Estimates, from a fitted model

For each compound: ML-estimated elastic stiffness constant C11 [GPa]; ML-estimated thermal conductivity [W/(m K)]; ML-estimated highest Γ-point phonon frequency [cm⁻¹]; ML-estimated rigidity modulus [GPa]; ML-estimated volume per atom [Å³]
VNi | 308 36.9 265 80 12.13
HoCo4P5O18 | 181 3.04 1191 55 11.36
Li₃Sb₀.₀₈N₀.₉₂ | 110 4.84 675 35 11.65
Mg₀.₉Mn₀.₁F₂ (magnesium manganese fluoride) | 154 7.5 551 52 11.19
Ba₄NaNb₄SbO₁₆ | 191 0.94 891 52 14.50
Ni₂Ge (nickel germanide) (P6₃/mmc) | 245 23.7 283 48 11.59
LaY2Os4 | 196 6.2 267 44 20.3
CsRbCdBr4 | 23.4 0.481 184 5.3 39.3
F₂ | 6.3 2.33 1108 3.5 15.15
ZnP (zinc phosphide) | 140 3.11 377 49 17.48
Lu10Al2.7Cu1.3 (P63/mmc) | 101 5.5 239 34 24.7
ordered RbI₀.₂₅Br₀.₇₅ | 30.4 1.80 96.1 6.0 43.0
PbMg₀.₂Nb₀.₈O₃ (lead magnesium niobium oxide) | 152 1.22 821 46 13.63
Ru₀.₉₉₇₅N₀.₀₀₂₅ (ruthenium nitride) | 568 115 269 200 13.55
KBaF3 | 77 2.42 303 19 20.4
Sn4P2.35Sb0.3 | 98 14.0 243 31 24.0
ZrN₀.₉₂O₀.₀₈ | 487 41.6 546 150 11.98
intermetallic Sc₃Ti₄Ir₂ | 161 7.6 301 35 18.21
intermetallic Gd₀.₂₇Y₀.₇₃Ni₃ | 196 16.0 290 59 14.57
intermetallic Ta₀.₀₇Ti₀.₉₃ | 155 13.3 261 41 17.63
Nd₂Au₃Sb₂F₂₁ | 45.9 0.89 674 12 15.96
intermetallic Ir₅Bi₂ | 299 8.7 209 67 17.37
Sm₀.₇₂Zr₀.₁₈Fe₆Si₆ (samarium zirconium iron silicide) | 338 4.03 455 120 12.66
EuTi0.87Ta0.13O3 | 308 2.82 650 90 12.18